Machine-learning estimates, not calculations

With ML-predicted r2SCAN+rVV10, we obtain for Y2Ti2O7 (100) with a CaSO4 (010) overlayer an ideal work of separation of 0.96 J/m2.
With ML-predicted r2SCAN+rVV10, we obtain for Ba3SnO (100) with a Pd (110) overlayer an ideal work of separation of 3.12 J/m2.
With ML-predicted r2SCAN+rVV10, we obtain for NaF (100) with a CoPt (100) overlayer (remark: this method failed a lab check: work of separation) an ideal work of separation of 0.58 J/m2.
With ML-predicted r2SCAN+rVV10, we obtain for ZrS2 (0001) with a Ti5Si3 (0001) overlayer (remark: this method failed a lab check: work of separation) an ideal work of separation of 2.12 J/m2.
With ML-predicted r2SCAN+rVV10, we obtain for InS (010) with a GdTaO4 (010) overlayer an ideal work of separation of 0.63 J/m2.
Calculations on the scheelite-structured LiYF4 (112)/Cd (0001) interface with ML-predicted r2SCAN+rVV10 (remark: this method failed a lab check: a work of adhesion's change between two substrates) yield an ideal work of separation of 0.32 J/m2.
Calculations on ZrRh3 (100) with an AlB2 (10-12) overlayer with ML-predicted r2SCAN+rVV10 yield an ideal work of separation of 4.86 J/m2.
Calculations on Ag3AsS4 (010) with a TaO2 (100) overlayer with ML-predicted r2SCAN+rVV10 (remark: this method failed a lab check: work of separation) yield an ideal work of separation of 0.98 J/m2.
With ML-predicted r2SCAN+rVV10, we obtain for cubic ZrO2 (110) with a Pb3O4 (100) overlayer an ideal work of separation of 1.11 J/m2.
With ML-predicted r2SCAN+rVV10, we obtain for YN (100) with a CoSi (100) overlayer (remark: this method failed a lab check: work of separation) an ideal work of separation of 1.58 J/m2.
With ML-predicted r2SCAN+rVV10, we obtain for Rb2CaH4 (001) with a Mo2B (101) overlayer (remark: this method failed a lab check: work of separation) an ideal work of separation of 0.92 J/m2.
With ML-predicted r2SCAN+rVV10, we obtain for P63mc AlN(0001)A on Fm-3m HfO2(111) an ideal work of separation of 2.64 J/m2.
With ML-predicted r2SCAN+rVV10, we obtain for cubic CdS (100) with a SrNbO3 (010) overlayer (remark: this method failed a lab check: work of separation) an ideal work of separation of 1.52 J/m2.
Calculations on Pt6Si5 (001) with a Na (110) overlayer with ML-predicted r2SCAN+rVV10 yield an ideal work of separation of 1.73 J/m2.
With ML-predicted r2SCAN+rVV10, we obtain for Ni2B (101) with a hexagonal Co (0001) overlayer an ideal work of separation of 4.19 J/m2.
Calculations on Ba3V2O8 (0001) with a MgF2 (110) overlayer with ML-predicted r2SCAN+rVV10 yield an ideal work of separation of 0.36 J/m2.
Calculations on PdF4 (110) with a MoSe2 (0001) overlayer with ML-predicted r2SCAN+rVV10 yield an ideal work of separation of 0.61 J/m2.
With ML-predicted r2SCAN+rVV10, we obtain for Im-3m V(100) on Pm-3m ThRh3(111) an ideal work of separation of 4.32 J/m2.
Calculations on Ag (110) with a monoclinic MoO2 (10-1) overlayer with ML-predicted r2SCAN+rVV10 yield an ideal work of separation of 0.91 J/m2.
With ML-predicted r2SCAN+rVV10, we obtain for AgIn5Se8 (001) with a SmSF (001) overlayer an ideal work of separation of 0.29 J/m2.
With ML-predicted r2SCAN+rVV10, we obtain for WS2 (0001) with a Co2Si (001) overlayer (remark: this method failed a lab check: work of separation) an ideal work of separation of 0.8 J/m2.
Calculations on Be (0001) with a Ta2N (0001) overlayer with ML-predicted r2SCAN+rVV10 yield an ideal work of separation of 4.72 J/m2.
Calculations on Pnma Pt2Ge3(100) on P-3m1 MgO2H2(0001) with ML-predicted r2SCAN+rVV10 (remark: this method failed a lab check: work of separation) yield an ideal work of separation of 0.42 J/m2.
Calculations on TeO3 (01-12) with a Ta2Ni (101) overlayer with ML-predicted r2SCAN+rVV10 (remark: this method failed a lab check: work of separation) yield an ideal work of separation of 8.32 J/m2.